Surrogate-model predictions

hexagonal BN, vanadium interstitial defect next to a S-for-N substitution
functional: ML-estimated HSE06 hybrid DFT
E_b for S_N⁺ + vanadiumᵢ⁰ → (S_N-vanadiumᵢ)⁺ (energy released on pairing): 0.89 eV

wurtzite BeO (space group P63mc), Ga on Be's site next to Lu on Be's site
functional: estimated HSE06 hybrid DFT
E_b for Ga_Be³⁻ + Lu_Be⁻ → (Ga_Be-Lu_Be)⁴⁻ (energy released on pairing): 0.8 eV

wurtzite ZnO (space group P6₃mc), vacancy–Be complex (Va_O–Be_Zn)
functional: surrogate HSE06 hybrid DFT
E_b for Be_Zn⁰ + Va_O²⁺ → (Be_Zn-Va_O)²⁺ (energy released on pairing): 0.64 eV

fluorite CeO₂, Sc–Lu complex (Sc_Ce–Lu_Ce)
functional: estimated HSE06 hybrid DFT
E_b for Lu_Ce⁻ + Sc_Ce⁻ → (Lu_Ce-Sc_Ce)²⁻ (energy released on pairing): 0.1 eV

Si₂N₂O (space group Cmc2₁), Cl–Cl complex (Clᵢ–Cl_O)
functional: ML-HSE06 hybrid DFT
E_b for Fermi energy at the conduction band edge (energy released on pairing): 0.14 eV

diamond-cubic Ge (space group Fd-3m), Zn on Ge's site next to interstitial Cl
functional: estimated HSE06 hybrid DFT
E_b for Fermi energy at the valence band edge (energy released on pairing): 1.03 eV

monoclinic ZrO2 (space group P21/c), Ta on Zr's site next to W on Zr's site
functional: ML-HSE06 hybrid DFT
E_b for Ta_Zr⁰ + W_Zr⁻ + e⁻ → (Ta_Zr-W_Zr)²⁻ (energy released on pairing): 0.15 eV

zinc-blende GaAs (space group F-43m), Sc on Ga's site next to Sr on Ga's site
functional: surrogate HSE06 hybrid DFT
E_b for Fermi energy at mid-gap (energy released on pairing): 0 eV

2H-MoS₂ (space group P6₃/mmc), K–Cl complex (K_Mo–Cl_S)
functional: ML-estimated HSE06 hybrid DFT
E_b for Cl_S⁺ + K_Mo²⁻ → (Cl_S-K_Mo)⁻ (energy released on pairing): 1.74 eV

zircon-type HfSiO₄, Y–Mg complex (Y_Si–Mg_Hf)
functional: ML-predicted HSE06 hybrid DFT
E_b for Fermi energy at the valence band edge (energy released on pairing): 1.07 eV

hexagonal GaN, Li–Cl complex (Liᵢ–Clᵢ)
functional: surrogate HSE06 hybrid DFT
E_b for Clᵢ⁻ + Liᵢ⁺ → (Clᵢ-Liᵢ)⁰ (energy released on pairing): 0.92 eV

4H-SiC (space group P6₃mc), H–Sc complex (Hᵢ–Sc_Si)
functional: ML-HSE06 hybrid DFT
E_b for neutral pair from neutral constituents (energy released on pairing): 3.55 eV